Estimates, from a fitted model

For each compound: ML-estimated volume per atom V₀ [Å³]; ML-estimated Young's modulus [GPa]; ML-estimated Debye temperature [K]
CdSbS 25.8, 45, 187
H7SeIO10 10.73, 27, 271
orthorhombic In2Y2GeO8 (No. 60) 12.78, 170, 448
orthorhombic Sn3FeTi8Se7N5 (No. 19) 16.83, 110, 305
Li3IrN6O12 11.36, 36, 298
monoclinic Ga2Al3Na2RbO9 (No. 13) 13.31, 110, 465
tetragonal ZnNa3H5 (No. 140) 12.72, 42, 416
CoNa3C2BrO6 13.56, 53, 361
monoclinic Ce2MnCaO5 (No. 14) 14.00, 150, 393
GdH4S8N5 16.76, 25, 240
triclinic PTaMoO7 (No. 2) 13.93, 140, 404
W2CuNd2S2O14 13.37, 90, 329
LiSrDyTe3 30.5, 50, 193
cubic Eu3KF10 (No. 225) 14.38, 78, 302
K3In2Br9 (P63/mmc) 33.9, 15, 128
P2H10Se4N2O 14.18, 16, 208